Surrogate-model predictions

surrogate r2SCAN+rVV10 run on hexagonal nickel nitride (0001) grown on cubic silicon(111) (remark: this method failed a lab check: work of separation) finished: work of separation = 3.9 J/m²
surrogate r2SCAN+rVV10 run on cubic zirconium carbide (100) grown on tetragonal dihafnium silicide (101) finished: work of separation = 2.9 J/m²
surrogate r2SCAN+rVV10 run on Pnma ZrGe(001) on Cmcm NbB(010) finished: work of separation = 3.8 J/m²
surrogate r2SCAN+rVV10 run on Sr(001) on W2B(101) (CuAl2 structure) (remark: this method has passed no lab check, and failed one on pairs that react) finished: work of separation = 2.2 J/m²
surrogate r2SCAN+rVV10 run on hexagonal Hf3Al3C5(0001) grown on C15 LuIr2(111) finished: work of separation = 3.8 J/m²
surrogate r2SCAN+rVV10 run on Fd-3m LiGa(111) on Fm-3m Rb2PbCl6(111) (remark: this method failed a lab check: work of separation) finished: work of separation = 2 J/m²
surrogate r2SCAN+rVV10 run on Pm-3m ScPt(110) on R-3m SrZrN2(10-14) (remark: this method failed a lab check: work of separation) finished: work of separation = 1.8 J/m²
surrogate r2SCAN+rVV10 run on zircon-type gadolinium vanadate (110) grown on rhombohedral LiRhO2(0001) finished: work of separation = 0.7 J/m²
surrogate r2SCAN+rVV10 run on fcc copper(111) grown on cubic LaNi2(110) finished: work of separation = 3 J/m²
surrogate r2SCAN+rVV10 run on P63mc GaN(0001)B on P-3m1 MgCl2(0001) finished: work of separation = 0.2 J/m²
surrogate r2SCAN+rVV10 run on hexagonal dihafnium sulfide (0001) grown on orthorhombic ruthenium diarsenide (101) (remark: this method failed a lab check: work of separation) finished: work of separation = 4.1 J/m²
surrogate r2SCAN+rVV10 run on Pm-3m RuAl(100) on Pm-3m Ti3AlN(111) finished: work of separation = 5.9 J/m²
surrogate r2SCAN+rVV10 run on hexagonal niobium nitride (10-10) grown on orthorhombic calcium zirconate (010) (remark: this method failed a lab check: work of separation) finished: work of separation = 1.6 J/m²
surrogate r2SCAN+rVV10 run on bcc molybdenum(110) grown on chalcopyrite copper aluminum ditelluride (103) (remark: this method failed a lab check: work of separation) finished: work of separation = 2.4 J/m²
surrogate r2SCAN+rVV10 run on rhombohedral titanium(III) oxide (0001) grown on ZrSi2-type hafnium digermanide (010) finished: work of separation = 2.2 J/m²
surrogate r2SCAN+rVV10 run on rhombohedral RbYS2(0001) grown on rhombohedral uranyl fluoride (0001) finished: work of separation = 0.4 J/m²